Estimates, from a fitted model

Columns: ML-estimated lattice thermal conductivity [W/(m K)]; ML-estimated Debye temperature [kelvins]
CsPd2Se6 = 1.62, 156
PrMg₂Bi₂ = 4.59, 215
CuIn₀.₅₅Al₀.₄₅Te₂ = 4.20, 209
CaBe2Sb2 = 7.5, 320
Pd0.99Ir0.01As2 = 12.1, 338
AlNi₅P = 9.0, 479
hexagonal YbZn₃P₃ (space group P6₃/mmc) = 3.60, 329
RbSe = 0.66, 150
Na₇Cd₂GeSb₅ = 0.58, 200
TbSnIr = 3.49, 245
Ta₀.₈₁Co₀.₃Fe₀.₇Sb = 3.67, 315
EuZrVO = 8.2, 276
Cd₅Dy₆S₁₄SnSe₂ = 2.15, 232
Ca₃GaAs₃ = 1.72, 304
YbCuP = 5.0, 296
NaDyBi = 1.98, 185